Values estimated by a neural network for real and hypothetical materials:

* TiRh₃ on an AlGaSb₂(110) substrate: ML-r2SCAN specific interfacial energy 0.15 J m-2
* Ti2AlC on SiGe(001): ML-r2SCAN specific interfacial energy 0.02 J m-2
* NbB on an InP(100) substrate: ML-r2SCAN specific interfacial energy 1.07 J m-2
* NbB2 on InGaP2(110): ML-r2SCAN specific interfacial energy 1.12 J m-2
* Yb₃Si₅ on a GaP(100) substrate: ML-r2SCAN specific interfacial energy 0.03 J m-2
* ZrNi₂Si₂ on a Si(100) substrate, with Be segregation: ML-r2SCAN specific interfacial energy 1.26 J m-2
* PdTe₂ on a BeTe(001) substrate: ML-r2SCAN specific interfacial energy 0.68 J m-2
* Er₅Ga₃ on a 3C-SiC(100) substrate: ML-r2SCAN specific interfacial energy 1.47 J m-2
* RhTe on BAs(001): ML-r2SCAN specific interfacial energy 0.38 J m-2
* PtIn2 on AlGaSb2(110): ML-r2SCAN specific interfacial energy 0.58 J m-2
* CuZn on a N-terminated diamond(110) substrate: ML-r2SCAN specific interfacial energy 5.07 J m-2
* PdBi₂ on a ZnO(0001) substrate: ML-r2SCAN specific interfacial energy 1.10 J m-2